Machine-learning estimates, not calculations

We ran surrogate r2SCAN+rVV10 on tetragonal CaO₂(001)/hexagonal CaP(101̄0) and found that its work of separation (WoS) is 2.1 J m-2. When cubic CoSi₂(111)/hexagonal Be(0001) is calculated with surrogate r2SCAN+rVV10, the work of separation (WoS) is 3 J m-2. We ran surrogate r2SCAN+rVV10 on Fm-3m Co(110) on Pnnm FeP2(010) (remark: this method failed a lab check: work of separation) and found that its work of separation (WoS) is 3.4 J m-2. When P-6m2 LiPd(10-11) on P4/nmm ZrSiSe(001) is calculated with surrogate r2SCAN+rVV10, the work of separation (WoS) is 1.3 J m-2. When trigonal Sc₂C(011̄1)/rhombohedral RbHoS₂(101̄1) is calculated with surrogate r2SCAN+rVV10 (remark: this method failed a lab check: work of separation), the work of separation (WoS) is 1.2 J m-2. We ran surrogate r2SCAN+rVV10 on bcc W(100)/CsCl-type NdCd(111) and found that its work of separation (WoS) is 3.4 J m-2. When antiperovskite Ti₃AlN(100)/body-centered tetragonal In(110) is calculated with surrogate r2SCAN+rVV10, the work of separation (WoS) is 1.9 J m-2. When tetragonal Nb₅Te₄(110)/fcc Pt(100) is calculated with surrogate r2SCAN+rVV10, the work of separation (WoS) is 2.6 J m-2. We ran surrogate r2SCAN+rVV10 on cubic GaAs(110)/cubic LiBr(110) and found that its work of separation (WoS) is 0.6 J m-2. When Fm-3m Pd(100) on P21/c Bi2O3(010) is calculated with surrogate r2SCAN+rVV10 (remark: this method failed a lab check: work of separation), the work of separation (WoS) is 1 J m-2.